# Learned estimates of DFT results for known or invented materials (not first-principles results)

* Nb3Pt on Si(111), with segregated W: ML-r2SCAN interface energy 0.36 J/m²
* Sc5Si3 on InAlAs2(110): ML-r2SCAN interface energy -0.28 J/m²
* MgRh on CdSe(0001): ML-r2SCAN interface energy -0.07 J/m²
* PdBi2 on GaSb(001): ML-r2SCAN interface energy 0.56 J/m²
* PtSn2/Si(110) stack: ML-r2SCAN interface energy 0.62 J/m²
* La4Rh3/4H-SiC(0001) stack: ML-r2SCAN interface energy 1.36 J/m²
* LaIr5/Cd2SeTe(110) stack: ML-r2SCAN interface energy -0.40 J/m²
* Hf3Si2/GaN(000-1) stack: ML-r2SCAN interface energy 0.03 J/m²
* ScIn3/Ga2AsSb(110) stack: ML-r2SCAN interface energy 0.36 J/m²
* Cr3Ge on c-BN(001): ML-r2SCAN interface energy 4.40 J/m²
* Rh2Ge on Si(001): ML-r2SCAN interface energy -0.55 J/m²
* K/InAlAs2(110) stack: ML-r2SCAN interface energy -0.36 J/m²